Approximate values from a learned model (not simulated directly):

CoGa on SiGe(001) was studied in ML-r2SCAN, where its interface energy equals 0.6 J m⁻².
Within an ML model of a dielectric-dependent hybrid+SOC, the Ca₀.₅Pb₀.₅Zr₀.₅Hf₀.₅O₃/SrHfO₃ heterojunction, coherently strained to (001)-oriented BiAl₀.₂₅Sc₀.₇₅O₃ (remark: this method failed a lab check) is found to have a hole barrier from Ca₀.₅Pb₀.₅Zr₀.₅Hf₀.₅O₃ into SrHfO₃ of 1.6 eV.
Within ML-r2SCAN with HSE06 band edges, a ScGa contact on ZnSe (001) (remark: this method failed a lab check) is found to have an n-type Schottky barrier height of 0.8 eV.
Within ML-r2SCAN+rVV10, the CoSi₂ (111)/single-layer Bi₂Se₃ junction is found to have a work of adhesion W_adh for rigid separation of 0.4 J m⁻².
Within ML-r2SCAN+rVV10, the TiN (100)/single-layer PdSe₂ junction is found to have a work of adhesion W_adh for rigid separation of 1.4 J m⁻².
Within ML-r2SCAN+rVV10 with HSE06 band edges, KF (100) (Fm-3m) on a BaO₂ (110) (I4/mmm) substrate, coincidence cell 2 is found to have a hole barrier from KF into BaO₂ of -3.6 eV.
A pair of Sb_Te and Te_Sb antisite defects in BiSbTe₃ [#62] (charge: 0) was studied in ML-r2SCAN+rVV10, where its antisite pair formation energy (nearby sites) equals 0.9 eV.
ZnAlB [#164] was studied in ML-r2SCAN, where its predicted bandgap energy equals 0.0 eV.